Output of a DFT surrogate for possibly hypothetical materials (not first-principles results).

When antisite Mg on the Ga sublattice (Mg<sub>Ga</sub>) in magnesium gallium oxide (Mg<sub>5</sub>Ga<sub>6</sub>O<sub>14</sub>) in Cmc2<sub>1</sub> is calculated with ML-HSE06 (remark: further charges may be stable), the trap level E<sub>t</sub> − E<sub>v</sub> (-1/0) is 0.9 eV.
When S on F's site in ZnAu2F8 in P21/c is calculated with ML-HSE06 (remark: further charges may be stable), the trap level E<sub>t</sub> − E<sub>v</sub> (-1/0) is 3.4 eV.
We ran ML-HSE06 on interstitial Nb in Nb3Zn9Cd3Ga2Te18 in P-43m (remark: further charges may be stable) and found that its trap level E<sub>t</sub> − E<sub>v</sub> (-1/0) is 0.9 eV.
We ran ML-r²SCAN+rVV10 with HSE06 band edges on Sn-site Al (Al<sub>Sn</sub>) in tin selenide (SnSe<sub>2</sub>) in P-3m1 (remark: further charges may be stable) and found that its trap level E<sub>t</sub> − E<sub>v</sub> (-1/0) is 0.4 eV.